According to ML-r2SCAN, Sr3BiO3Br3 (space group Pnma) (at 300 K) has a phonon thermal conductivity κ$_{ph}$ in grains of size 100 nm of 0.7 W/m-K.
At the ML-r2SCAN level, NiCd$_{4}$MgSe$_{6}$ (space group #15) (at 300 kelvin) shows a phonon thermal conductivity κ$_{ph}$ in grains of size 100 nm of 1.0 W/m-K.
According to ML-r2SCAN, BaNb2WO9 (space group Imm2) (at 300 K) has a phonon thermal conductivity κ$_{ph}$ in grains of size 100 nm of 2.1 W/m-K.
At the ML-r2SCAN level, ordered NiBa$_{0.5}$Ca$_{0.5}$O$_{3}$ (space group #146) (at 300 kelvin) shows a phonon thermal conductivity κ$_{ph}$ in grains of size 100 nm of 3.9 W/m-K.